# Surrogate-model predictions

| Compound | Symmetry | Case | Functional | E_form [eV] |
|---|---|---|---|---|
| Sr2HfNi3O10 | C2 | neutral O vacancy, O-rich | ML-r2SCAN | 1.12 |
| AlCd2NaTe4 | Pmn21 | neutral vacancy on the sodium sublattice (V_Na), in the sodium-rich limit | ML-r2SCAN | 2.38 |
| Cd2SeS | I-42d | neutral vacancy on the selenium sublattice (V_Se), in the selenium-rich limit | ML-r²SCAN+rVV10 | 2.98 |
| Hf2ScMgN4 | Imma | neutral vacancy on the magnesium sublattice (V_Mg), in the magnesium-rich limit | ML-r2SCAN | 2.05 |
| ZnMg3 | P63/mmc | neutral vacancy on the zinc sublattice (V_Zn), in the zinc-rich limit | ML-r²SCAN+rVV10 | 0.94 |
| Au5Ba6Si | Cmmm | neutral vacancy on the silicon sublattice (V_Si), in the silicon-rich limit | ML-r2SCAN | 0.58 |
| SbPO4 | P21/m | neutral vacancy on the oxygen sublattice (V_O), in the oxygen-rich limit | ML-r²SCAN+rVV10 | 4.07 |
| Zr3La2N4 | P-3m1 | neutral vacancy on the nitrogen sublattice (V_N), in the nitrogen-rich limit | ML-r2SCAN | 3.98 |
| Ir28NiCr3Al14Y7Sr7 | P-6m2 | neutral vacancy on the yttrium sublattice (V_Y), in the yttrium-rich limit | ML-r2SCAN | 4.41 |
| WLa6O12 | R-3 | neutral vacancy on the lanthanum sublattice (V_La), in the lanthanum-rich limit | ML-r2SCAN | 12.52 |
| CuTbGe | Imm2 | neutral vacancy on the copper sublattice (V_Cu), in the copper-rich limit | ML-r2SCAN | 0.75 |
| LuH2 | Fm-3m | neutral vacancy on the hydrogen sublattice (V_H), in the hydrogen-rich limit | ML-r2SCAN | 1.94 |